Surrogate-model predictions

* zincblende GaAs (space group F$\bar{4}$3m, cubic), pair made of a zirconium-on-gallium substitution and interstitial fluorine: ML-estimated HSE binding energy (positive if they attract) (between neutral defects) 1.92 eV